About these data: all values are estimated by a machine-learned model of the named method and are neither calculated nor measured. Some random noise has been added.

For Mo at an interstitial site added to the vacancy-centred Sn4V cluster in diamond-cubic Ge, the trapping energy (energy released when the neutral cluster binds one more neutral interstitial) at the ML-predicted HSE06 level of theory is 1.9 eV.
At the ML-predicted r2SCAN+rVV10 level, the relaxed work of separation for an interface holding O at a dose of 7.0e14 cm^-2 between Cu(111) and NiGe(011) (remark: this method has passed no lab check, and failed one on pairs that react) is 2.1 J/m2.
System: the vacancy-centred B2In2V cluster in Si-I; functional: ML-predicted HSE06; total neutral-cluster binding energy: about 4.6 eV.
When a film of Ag(111) on TiN(001) with 10.2 atoms of N per square nanometre at the interface (remark: this method has passed no lab check, and failed one on pairs that react) is treated with ML-predicted r2SCAN+rVV10, the work of separation (relaxed separated slabs minus the joined interface, per unit area, with the impurity on its preferred side) is 0.4 J/m2.
For the complex formed when an extra Cu atom between lattice sites joins the vacancy-centred BiV cluster in α-germanium, the trapping energy (energy released when the neutral cluster binds one more neutral interstitial) at the ML-predicted HSE06 level of theory is 2.8 eV.
The ML-predicted r2SCAN functional places the interfacial dopant segregation energy for the Zn_i defect at the interface that Ge(100) forms with La (remark: an idealized interface) at about -2.8 eV.
The ML-predicted r2SCAN work of separation after relaxation for the W(110)/WO2(111) interface after the addition of P at an areal density of 12.8 nm^-2 (remark: not checked against measurements) is 0.40 J/m2.
